# Learned estimates of DFT results for known or invented materials

[ML-r²SCAN] Ga3Co6Ni2Pd4 (C2/m): ρ(300 K) = 10.4 uOhm cm
[ML-r²SCAN with HSE06 band edges] MgIr₂–3C-SiC (001) interface (remark: this method failed a lab check): n-type Schottky barrier = 0.60 eV
[ML-r²SCAN with HSE06's shift] amorphous As22S62Hf16 (remark: a learned potential made the glass; this method failed a lab check): predicted Tauc bandgap Eg = 2.19 eV
[ML-r²SCAN with hybrid band edges] interface between a-B₀.₅Ti₀.₅O₁.₂₇N₀.₃₂ and GaN (remark: a learned potential made the glass; this method failed a lab check): electron barrier height = 1.11 eV
[ML-r²SCAN] HoIr4B4 (P42/n), neutral Ir vacancy, Ir-rich: defect formation energy = 2.47 eV
[ML-r²SCAN+U and HSE06] Na₂Cu₅Si₄O₁₄ (P1̄, no. 2): electronic dielectric constant = 3.01
[ML-r²SCAN+rVV10 with HSE06 band edges] cubic GaN (100) with a tetragonal CuGaSe₂ (110) overlayer: valence band offset Ev(CuGaSe₂) − Ev(GaN) = 1.36 eV
[ML-r²SCAN] CsLiNpO₃ (Cmcm, no. 63): predicted energy band gap = 1.17 eV
[ML-r²SCAN+rVV10] KHg₂PuCl₆ (R3, no. 146): formation energy from the elements = -1.65 eV per atom
[ML-r²SCAN on a learned potential's paths] TiC10 (Cmmm), Ti migration by the interstitial mechanism, path: the easiest: migration barrier = 1.33 eV
[ML-r²SCAN] Li3PdF6 (R-3), (11-20) surface: E_vac − E_VBM = 6.79 eV
[ML-DD-RSH-CAM] Na6SeS5 (P31m), Se vacancy (remark: further charges may be stable): charge-state transition level (0/-) referenced to the VBM = 2.60 eV
[ML-r²SCAN] BaRe2O6 (Pbam): formation energy from the elements = -2.12 eV per atom
[an ML model of a dielectric-dependent hybrid + spin-orbit coupling] interface of Sr₀.₅Pb₀.₅HfO₃ with BaTiO₃, pseudomorphic on Ba₀.₅Pb₀.₅SnO₃(001) (remark: this method failed a lab check): conduction band offset Ec(BaTiO₃) − Ec(Sr₀.₅Pb₀.₅HfO₃) = -1.65 eV
[ML-r²SCAN+rVV10] P₃BiS₆ (P2₁/m, no. 11): modulus of elasticity in shear = 14.3 GPa
[ML-r²SCAN with HSE06's shift] amorphous (Sc₂O₃)₀.₅₈(La₂O₃)₀.₄₂ (remark: a learned potential made the glass; this method failed a lab check): predicted Tauc bandgap Eg = 5.26 eV